Machine-learning estimates, not calculations

crystal & functional & remark & work of separation [J/m²] \\
\hline
Ti5Se4(110) deposited on YNi2(110) & ML-r2SCAN+rVV10 & - & 2.34 \\
Ti(0001) on Ni2Si(210) (Co2Si structure) & ML-r2SCAN+rVV10 & this method has passed no lab check, and failed one on pairs that react & 4.65 \\